Approximate values from a learned model for materials that may not exist.

Task: estimate the ML-r2SCAN result for a neutral In vacancy in Hf2Rh4In3 (Cmce) (In-rich).
Answer: defect formation enthalpy ΔHf 1.7 eV